Estimated by a model fitted to DFT

| formula | space group | system | theory | result |
|---|---|---|---|---|
| wurtzite GaN | P63mc | V_N vacancy beside iodine in place of one nitrogen atom | estimated HSE06 | binding energy of the neutral pair 1.67 eV |
| diamond | - | Ga replacing a C atom beside Bi in place of one C atom | ML-estimated HSE06 | binding energy (positive if they attract) (Bi_C(+1) + Ga_C(0) → Bi_C–Ga_C(+1)) 1.24 eV |
| α-BeO | - | In_Be substitutional defect and substitutional Zn on the Be site side by side | ML-estimated HSE06 | binding energy (positive if they attract) (In_Be(+1) + Zn_Be(0) → In_Be–Zn_Be(+1)) -0.05 eV |
| zinc-blende GaAs | - | single K interstitial with Si at a site normally held by As as its nearest neighbour | ML-predicted HSE06 | binding energy (positive if they attract) (Si_As(-1) + K_i(+1) → Si_As–K_i(0)) 0.39 eV |
| CuAu-I ordered InGaAs2 | - | complex of Fe substituting for In and Ga in place of one As atom, an ordered alloy | ML-HSE06 | binding energy, neutral complex from neutral partners 0.88 eV |
| β-Ga2O3 | C2/m | complex of Se substituting for O and one Mo atom in place of a host Ga atom at nearest-neighbour separation | ML-predicted HSE06 | binding energy (positive if they attract) (Mo_Ga(+1) + Se_O(0) → Mo_Ga–Se_O(+1)) 0.1 eV |
| B1 MgO | - | nearest-neighbour configuration of Fe on the Mg sublattice and the N interstitial | ML-predicted HSE06 | reaction energy gain for Fe_Mg(+1) + N_i(-1) → Fe_Mg–N_i(0) 1.5 eV |
| 3C-SiC | - | Si monovacancy in the first coordination shell of Zn occupying one Si site | estimated HSE06 | binding energy (positive if they attract) (Zn_Si(0) + v_Si(+1) → Zn_Si–v_Si(+1)) 0.8 eV |
| m-ZrO2 | - | interstitial Co and N on the O sublattice side by side | ML-estimated HSE06 | stabilization energy of the pair in N_O(-1) + Co_i(+1) → N_O–Co_i(0) 0.57 eV |
| beta-Si3N4 | P63/m | complex of the P-on-Si substitution and a single Ga atom replacing Si at nearest-neighbour separation | ML-estimated HSE06 | defect-pair binding energy for Ga_Si(0) + P_Si(+1) → Ga_Si–P_Si(+1) 0.27 eV |
| monoclinic HfO2 | - | Al_Hf substitutional defect and Lu at a site normally held by Hf side by side | ML-HSE06 | equilibrium binding energy at the conduction band's bottom -0.01 eV |
| tetragonal SrTiO3 | - | Y-on-Ti substitution and Ge on the Sr sublattice side by side | ML-HSE06 | neutral complex dissociation energy 1.96 eV |